ML-r²SCAN gives Pt2Pd2Cu (Immm, No. 71) a bulk over shear modulus of 3.5.
ML-r2SCAN+U gives InSeOF2 (P4/mmm, No. 123) a bulk over shear modulus of 2.9.